Surrogate-model predictions

crystal	method	interfacial work of separation [J/m^2]
F-43m CdTe(100) deposited on Fd-3m Ge(100)	ML-estimated r²SCAN+rVV10	0.92